Rough figures, taken from calculations and perturbed at random.

Question: For a substitutional Te impurity (Ge or Si site) at the Ge-on-Si(110) interface (0.8 x 10^14 cm^-2), what is the segregation energy (from the interior of Si) in approximate r²SCAN? Answer: about -0.20 eV.
Evaluating the lowest energy found relative to the nearest pair (charge 0, 3.96 Å apart) for Mo on W's site next to O on S's site in 2H-WS2 (P63/mmc) with approximate r²SCAN gives -0.1 eV.
Approximate r²SCAN+rVV10 predicts the work of separation for monoclinic Al2O3(100) with a PbZrO3(001) overlayer to be 1.70 J/m².
For the InAs1−xPx (x = 0.5625)/AlxGa1−xSb (x = 0.6875) interface grown on GaSb(001), the hole barrier from the first layer into the second at the approximate HSE06 + SOC level of theory is -0.3 eV.
Modelling the Ge/Si1−xGex (x = 0.34375) interface grown on Si0.5Ge0.5(001) with approximate HSE06 + SOC, one finds that the electron barrier from the first layer into the second is about -0.14 eV.
Property: transition level above valence band (+1/0); system: manganese at an interstitial site (Mn_i) in Si-I; approximate r²SCAN value: 0.66 eV.
Evaluating the transition level above valence band (0/-1) for strontium replacing lanthanum complexed with yttrium replacing lanthanum (Sr_La–Y_La) in hexagonal La2O3 (P-3m1) with approximate PBE0 gives about 0.56 eV.
The approximate HSE06 functional places the binding energy (positive if they attract) (between neutral defects) for germanium replacing silicon complexed with hydrogen at an interstitial site (Ge_Si–H_i) in quartz (SiO2) (P3_221) at 0.41 eV.
We report the approximate r²SCAN segregation energy at the deepest site for Mn in the Ag matrix (T = 450 K) as -0.36 eV.
Estimated segregation energy (from the interior of Si0.75Ge0.25) for In in place of Ge or Si at the interface of Si on Si0.75Ge0.25(001) (1.66×10¹⁴ per cm²) (remark: the alloy is an ordered stand-in) (approximate r²SCAN): -0.05 eV.
Note on a Σ5(210) grain boundary in Cu with S for its tight atom: segregation energy per defect with approximate LDA (Quantum ESPRESSO, on a learned potential's structure) is -1.21 eV.
Applied to phosphorus replacing nitrogen complexed with silicon replacing gallium (P_N–Si_Ga) in wurtzite GaN, approximate r²SCAN gives the binding energy (positive if they attract) (P_N(0) + Si_Ga(+1) → P_N–Si_Ga(+1)) as about 0.1 eV.
Note that the approximate r²SCAN energy relative to the main interface site (in place of Ge, in the first atomic layer of Ge) for carbon occupying the germanium site at the interface of GaAs grown on (001)-oriented germanium (1.55 x 10^14 cm^-2) is 0.88 eV.
Question: For Sb for Ge in the film (site 3, with 1 Ti and 3 Si as neighbours) at a contact of amorphous Ti0.50(Si,Ge)0.50 on Si0.5Ge0.5, sample 7, what is the shift of the electron barrier in approximate HSE06 + SOC? Answer: about -0.02 eV.
Using approximate r²SCAN+rVV10 with HSE06 band edges, we find that the hole barrier for an YB6(110)/BAs(110) Schottky contact (remark: this method failed a lab check: a barrier's change between two metals on one substrate) is 0.8 eV.
For Tc in the Mo matrix (T = 400 K), the free energy of segregation to grain boundaries expected from approximate r²SCAN is about -0.5 eV.
